Surrogate-model predictions

| compound | theory | work of separation [J/m²] |
|---|---|---|
| hexagonal close-packed Os(0001)/anti-ThCr2Si2-type La2BiO2(103) interface | ML-r²SCAN+rVV10 | 2.1 |